Au(001)/ThO2(111) (fluorite structure) interface
functional: ML-r2SCAN+rVV10
remark: this method failed a lab check
W_sep: 0.8 J m-2

Ag(111)/Nb2O5(111) (B-type pentoxide structure) interface
functional: ML-r2SCAN+rVV10
remark: this method failed a lab check
W_sep: 0.7 J m-2

Hf(0001)/Al-terminated LiAlO2(101) (γ-LiAlO2 structure) interface
functional: ML-r2SCAN+rVV10
remark: this method failed a lab check
W_sep: 2.4 J m-2

Au(001)/SrO(001) (rock salt structure) interface
functional: ML-r2SCAN+rVV10
remark: this method failed a lab check
W_sep: 0.9 J m-2

Tl(0001)/SrF2(111) (fluorite structure) interface
functional: ML-r2SCAN+rVV10
remark: this method failed a lab check
W_sep: 0.3 J m-2

Ti(0001)/O-terminated PtCoO2(0001) (delafossite structure) interface
functional: ML-r2SCAN+rVV10
remark: this method failed a lab check
W_sep: 6.1 J m-2

Na(110) on SrMoO4(112) (scheelite structure)
functional: ML-r2SCAN+rVV10
remark: this method failed a lab check
W_sep: 0.6 J m-2

Pd(111)/ZrC(110) (rock salt structure) interface
functional: ML-r2SCAN+rVV10
remark: this method failed a lab check
W_sep: 4.4 J m-2

Pb(111)/B2O3(01−11) (trigonal boria structure) interface
functional: ML-r2SCAN+rVV10
remark: this method failed a lab check
W_sep: 0.2 J m-2

Ta(110) on ZrO2-ended BaZrO3(001) (cubic perovskite structure)
functional: ML-r2SCAN+rVV10
remark: this method failed a lab check
W_sep: 1.8 J m-2

Au(111)/La-terminated La2SiO5(010) (X1 oxyorthosilicate structure) interface
functional: ML-r2SCAN+rVV10
remark: this method failed a lab check
W_sep: 0.7 J m-2

Au(001)/S-terminated Ti2SC(0001) (211 MAX structure) interface
functional: ML-r2SCAN+rVV10
remark: this method failed a lab check
W_sep: 1.4 J m-2

W(110)/PtSi(111) (MnP structure) interface
functional: ML-r2SCAN+rVV10
remark: this method failed a lab check
W_sep: 4.1 J m-2

Sb(0001) on IrO2(101) (rutile structure)
functional: ML-r2SCAN+rVV10
remark: this method failed a lab check
W_sep: 1.2 J m-2

K(110)/YAlO3(010) (orthorhombic perovskite structure) interface
functional: ML-r2SCAN+rVV10
remark: this method failed a lab check
W_sep: 1.4 J m-2

Pd(001)/KBr(001) (rock salt structure) interface
functional: ML-r2SCAN+rVV10
remark: this method failed a lab check
W_sep: 0.7 J m-2

Pt(111)/YF3(001) (β-YF3 structure) interface
functional: ML-r2SCAN+rVV10
remark: this method failed a lab check
W_sep: 0.7 J m-2

Cu3Au(111) on ZrSiO4(101) (zircon structure)
functional: ML-r2SCAN+rVV10
remark: this method failed a lab check
W_sep: 1.0 J m-2

Y(0001) on Y2O3(110) (bixbyite structure)
functional: ML-r2SCAN+rVV10
remark: this method failed a lab check
W_sep: 1.6 J m-2

La(111)/Sr-terminated SrHfO3(101) (orthorhombic perovskite structure) interface
functional: ML-r2SCAN+rVV10
remark: this method failed a lab check
W_sep: 1.2 J m-2

NiAl(110) on MgWO4(−111) (wolframite structure)
functional: ML-r2SCAN+rVV10
remark: this method failed a lab check
W_sep: 0.8 J m-2

Al(111) on MgTiO3(10−14) (ilmenite structure)
functional: ML-r2SCAN+rVV10
remark: this method failed a lab check
W_sep: 1.0 J m-2

Tl(0001)/Mo2B(101) (CuAl2 structure) interface
functional: ML-r2SCAN+rVV10
remark: this method failed a lab check
W_sep: 2.1 J m-2

NiAl(110)/TiAl-terminated Ti3AlC(001) (antiperovskite structure) interface
functional: ML-r2SCAN+rVV10
remark: this method failed a lab check
W_sep: 2.9 J m-2